Estimated by a model fitted to DFT

Compound & Symmetry & System & Theory & Remark & Result \\
\hline
theta-aluminum oxide & - & S-Si pair (S_O–Si_Al) & ML-estimated HSE06 & - & E_bind for (S_O-Si_Al)¹⁺ from S_O⁰ + Si_Al¹⁺ (energy cost of separating the pair) 0.21 eV \\
zinc-blende GaAs & F-43m & Cl on As's site next to interstitial Li & surrogate HSE06 & - & E_bind for (Cl_As-Liᵢ)¹⁺ from Cl_As⁰ + Liᵢ¹⁺ (energy cost of separating the pair) 0.28 eV \\
boron nitride & F4̄3m & In-Ta pair (In_B–Ta_B) & ML-estimated HSE06 & shallow levels aren't counted & trap level E_t − E_v (0/1−) 5.18 eV \\
rhombohedral yttrium oxyfluoride & R3̄m & diffusion of interstitial Br, charge state +1 & ML-r2SCAN & - & migration barrier 1.28 eV \\
rutile GeO2 & P42/mnm & N on O's site next to Sr on Ge's site & surrogate HSE06 & shallow levels aren't counted & trap level E_t − E_v (1−/2−) 1.84 eV \\
rhombohedral LaAlO3 & R-3c & S on O's site next to Sn on La's site & ML-predicted HSE06 & - & E_bind for neutral pair from neutral constituents (energy cost of separating the pair) 0.67 eV \\
monoclinic ZrO2 & P21/c & C on O's site next to Na on Zr's site & surrogate HSE06 & shallow levels aren't counted & trap level E_t − E_v (2−/3−) 3.88 eV \\
HfO2 & Pca21 & Ta on Hf's site next to interstitial Mn & estimated HSE06 & - & E_bind for (Ta_Hf-Mnᵢ)⁵⁺ from Ta_Hf¹⁺ + Mnᵢ⁴⁺ (energy cost of separating the pair) -0.45 eV \\
3C-SiC & F-43m & Au on C's site next to B on Si's site & ML-HSE06 & - & E_bind for Fermi level in the middle of the gap (energy cost of separating the pair) 2.08 eV \\
wurtzite ZnO & P63mc & interstitial Cl next to interstitial Zn & ML-estimated HSE06 & shallow levels aren't counted & trap level E_t − E_v (3+/1+) 2.2 eV \\
β-gallium(III) oxide & C2/m & diffusion of interstitial Co, charge state +2 & surrogate r2SCAN & - & migration barrier 0.37 eV \\
rutile (titania) & - & vacancy-Ni pair (V_Ti–Niᵢ) & estimated HSE06 & - & E_bind for (V_Ti-Niᵢ)²⁺ from V_Ti⁰ + Niᵢ²⁺ (energy cost of separating the pair) 0.89 eV \\
zinc-blende indium(III) phosphide & F4̄3m & Na-F pair (Na_In–Fᵢ) & ML-predicted HSE06 & shallow levels aren't counted & trap level E_t − E_v (2−/3−) 1.11 eV \\
ZnTe & F-43m & Sr migration by the interstitial mechanism, zinc-blende, charge +2 & estimated r2SCAN & - & migration barrier 1.29 eV \\
α-quartz silicon dioxide & - & Cu-Se pair (Cu_Si–Se_O) & ML-predicted HSE06 & - & E_bind for (Cu_Si-Se_O)²⁻ from Cu_Si²⁻ + Se_O⁰ (energy cost of separating the pair) 1.79 eV \\
α-gallium(III) nitride & - & F-W pair (F_N–W_Ga) & ML-predicted HSE06 & shallow levels aren't counted & trap level E_t − E_v (1+/0) 2.87 eV \\